Machine-learning estimates, not calculations

{"compound": "ZrB2(10-11)/Ta2N(11-2-1)", "method": "surrogate r2SCAN+rVV10", "work of separation [J/m²]": 3.75}
{"compound": "FeNi3(100)/ScAl3(110)", "method": "surrogate r2SCAN+rVV10", "work of separation [J/m²]": 3.59}
{"compound": "P42/mnm TiO2(100) on I-42d CuInTe2(110)", "method": "surrogate r2SCAN+rVV10", "work of separation [J/m²]": 0.49}
{"compound": "P6/mmm TaB2(10-11) on P2/c ZnWO4(010)", "method": "surrogate r2SCAN+rVV10", "remark": "this method failed a lab check: work of separation", "work of separation [J/m²]": 0.82}
{"compound": "Co2FeSi(110)/K3As(10-10)", "method": "surrogate r2SCAN+rVV10", "remark": "this method failed a lab check: work of separation", "work of separation [J/m²]": 1.1}
{"compound": "R32 Ni3S2(01-12) on P-4m2 AlInAs2(100) [zincblende (110)]", "method": "surrogate r2SCAN+rVV10", "remark": "this method failed a lab check: work of separation", "work of separation [J/m²]": 1.45}
{"compound": "YbPd(111)/Ba2Nb5O9(001)", "method": "surrogate r2SCAN+rVV10", "work of separation [J/m²]": 2.08}
{"compound": "VFeSb(110)/Pb2ZrTiO6(100) [perovskite (110)]", "method": "surrogate r2SCAN+rVV10", "work of separation [J/m²]": 1.97}
{"compound": "Ni3Si(111)/NdHg(111)", "method": "surrogate r2SCAN+rVV10", "work of separation [J/m²]": 2.67}
{"compound": "Mo3Si(100)/NbC(100)", "method": "surrogate r2SCAN+rVV10", "work of separation [J/m²]": 2.78}
{"compound": "Ti5Al2C3(0001)/tetragonal HfO2(101)", "method": "surrogate r2SCAN+rVV10", "remark": "this method failed a lab check: work of separation", "work of separation [J/m²]": 2.47}
{"compound": "VP(10-10)/LaCuO2(01-12)", "method": "surrogate r2SCAN+rVV10", "remark": "this method failed a lab check: work of separation", "work of separation [J/m²]": 1.19}
{"compound": "Mo(100)/Cu2SnTe3(121)", "method": "surrogate r2SCAN+rVV10", "work of separation [J/m²]": 2.93}
{"compound": "film of Be(0001) on N-terminated Ta2N(11−21) (ε-Fe2N structure)", "method": "surrogate r2SCAN+rVV10", "remark": "this method has passed no lab check, and failed one on pairs that react", "work of separation [J/m²]": 2.68}
{"compound": "Im-3m Cs(100) on P42/mnm V8N(110)", "method": "surrogate r2SCAN+rVV10", "work of separation [J/m²]": 0.85}
{"compound": "TaN(11-20) [P-6m2]/CuInS2(103)", "method": "surrogate r2SCAN+rVV10", "remark": "this method failed a lab check: work of separation", "work of separation [J/m²]": 2.71}
{"compound": "P4/nmm CaHI(001) on Fddd Sc2Te3(001)", "method": "surrogate r2SCAN+rVV10", "work of separation [J/m²]": 0.22}
{"compound": "LaZn(110)/Ta2C(01-11)", "method": "surrogate r2SCAN+rVV10", "work of separation [J/m²]": 2.56}
{"compound": "Sc2C(01-11)/CsN3(101)", "method": "surrogate r2SCAN+rVV10", "remark": "this method failed a lab check: work of separation", "work of separation [J/m²]": 1.01}
{"compound": "PrBr3(10-10)/AlP(111)A", "method": "surrogate r2SCAN+rVV10", "work of separation [J/m²]": 0.34}
{"compound": "CoSi(111)/BP(111)A", "method": "surrogate r2SCAN+rVV10", "remark": "this method failed a lab check: work of separation", "work of separation [J/m²]": 3.42}
{"compound": "film of Cr(110) on IrSi(011) (MnP structure)", "method": "surrogate r2SCAN+rVV10", "remark": "this method has passed no lab check, and failed one on pairs that react", "work of separation [J/m²]": 3.61}
{"compound": "Nb5Te4(100)/Bi4Se3(0001)", "method": "surrogate r2SCAN+rVV10", "work of separation [J/m²]": 0.28}
{"compound": "PtIn2(110)/NaMgF3(001)", "method": "surrogate r2SCAN+rVV10", "remark": "this method failed a lab check: work of separation", "work of separation [J/m²]": 0.41}